tetragonal Ag$_{5}$Ca$_{6}$CrNi$_{3}$Zr$_{8}$ (space group P4/mmm); ML-r²SCAN (remark: probably metallic, and in good metals electrons carry most of the heat); theoretical minimum κ$_{L}$: 0.622 W/(m K)
Bi(0001)/NaTaO$_{3}$(010); ML-r²SCAN+rVV10 (remark: this method failed a lab check); adhesion work (no more than twice the surface energy of the metal): 0.297 J/m²
monoclinic NaNiO$_{6}$PrW (space group P2$_{1}$); ML-HSE06; reflectivity below the band gap: 0.123
K4Na3AgCl8 (space group R-3m); ML-r²SCAN+rVV10; electron effective mass along c: 0.49 m_0
hexagonal IrLaZn (space group P$\bar{6}$2m); ML-r²SCAN; electronic DOS g(E$_{F}$): 0.485 per eV per atom
monoclinic AgF$_{4}$Rb$_{2}$ (space group Cm); ML-r²SCAN; phonon free energy at 600 K: -177 meV atom⁻¹
Nb2VB6W (space group I212121); ML-r²SCAN; Im ε$_{inter}$ at ħω = 2 eV: 20.1
hexagonal Ga$_{2}$Th (space group P6/mmm); ML-r²SCAN; Im ε$_{inter}$ at ħω = 5 eV: 10.5